Estimated by a model fitted to DFT

* monoclinic ZrO2, Cl_O–Mn_i center: ML-HSE (remark: shallow levels aren't counted) (3+/2+) level relative to the valence band maximum 2.45 eV
* GaN, C_N–Co_i center: ML-estimated HSE (remark: shallow levels aren't counted) (2+/+) level relative to the valence band maximum 0.89 eV
* θ-Al2O3, vacancy-assisted diffusion of substitutional Se on O sites, q=0: ML-predicted r²SCAN migration barrier 4.37 eV
* AlN, S_N–Co_i center: ML-predicted HSE E_bind (energy cost of separating the pair) for neutral pair from neutral constituents 1.1 eV